Task: estimate the ML-r2SCAN meta-GGA result for RhTi2Te4 (Pm).
Answer: unscreened plasma energy of free electrons 2.06 eV

Q: What does ML-r2SCAN meta-GGA give for LaFe (Pm-3m, No. 221)?
A: The permittivity at 633 nm (ε1) is -3.0.